Machine-learning estimates, not calculations

Within ML-estimated r2SCAN+rVV10, a Pt3Sn(111) coating on ThO2(110) (remark: this method failed a lab check: a work of adhesion's change between two substrates) is found to have an interfacial work of separation of 1.1 J m-2. the ZrTe3(10-1) [P21/m]/Th3N4(01-15) [R-3m] interface was studied in ML-estimated r2SCAN+rVV10 (remark: this method failed a lab check: work of separation), where its interfacial work of separation equals 1.2 J m-2. an AgMg(110) coating on Ta2C(0001) was studied in ML-estimated r2SCAN+rVV10 (remark: this method has passed no lab check, and failed one on pairs that react), where its interfacial work of separation equals 3.3 J m-2. Within ML-estimated r2SCAN+rVV10, the Ti2AlN(0001) [P63/mmc]/Zr2Ni(110) [I4/mcm] interface is found to have an interfacial work of separation of 4 J m-2. the Ca3BiN(100) [Pm-3m]/MgWO4(010) [P2/c] interface was studied in ML-estimated r2SCAN+rVV10, where its interfacial work of separation equals 1.3 J m-2. Within ML-estimated r2SCAN+rVV10, the LaRh(001) [Cmcm]/RuGa2(001) [Fddd] interface (remark: this method failed a lab check: work of separation) is found to have an interfacial work of separation of 2.6 J m-2. Within ML-estimated r2SCAN+rVV10, the Ge2Sb2Te5(0001) [P-3m1]/InP(111)B [F-43m] interface is found to have an interfacial work of separation of 0.4 J m-2. the LaRh2(100) [Fd-3m]/C(100) [Fd-3m] interface was studied in ML-estimated r2SCAN+rVV10 (remark: this method failed a lab check: work of separation), where its interfacial work of separation equals 4.8 J m-2. Within ML-estimated r2SCAN+rVV10, P63/m Nb3Se4(11-20) on Fm-3m Cu(100) is found to have an interfacial work of separation of 1.3 J m-2. the Ti3AlC(100) [Pm-3m]/Cu3NbSe4(100) [P-43m] interface was studied in ML-estimated r2SCAN+rVV10 (remark: this method failed a lab check: work of separation), where its interfacial work of separation equals 2 J m-2. the CrO2(100) [P42/mnm]/LaYO3(100) [Pnma] interface was studied in ML-estimated r2SCAN+rVV10 (remark: this method failed a lab check: work of separation), where its interfacial work of separation equals 2 J m-2. the K2Se(110) [Fm-3m]/MnTiO3(01-12) [R-3] interface was studied in ML-estimated r2SCAN+rVV10, where its interfacial work of separation equals 0.6 J m-2. Within ML-estimated r2SCAN+rVV10, the V(110) [Im-3m]/SrZrN2(10-14) [R-3m] interface (remark: this method failed a lab check: work of separation) is found to have an interfacial work of separation of 2.2 J m-2. Within ML-estimated r2SCAN+rVV10, the WTe2(001) [Pmn21]/CuAu3(110) [Pm-3m] interface is found to have an interfacial work of separation of 1 J m-2. Within ML-estimated r2SCAN+rVV10, the SnO2(101) [P42/mnm]/KLaTe2(01-12) [R-3m] interface is found to have an interfacial work of separation of 1.4 J m-2. the Fe(110) [Im-3m]/ZnCl2(100) [Pna21] interface was studied in ML-estimated r2SCAN+rVV10 (remark: this method failed a lab check: work of separation), where its interfacial work of separation equals 1.1 J m-2.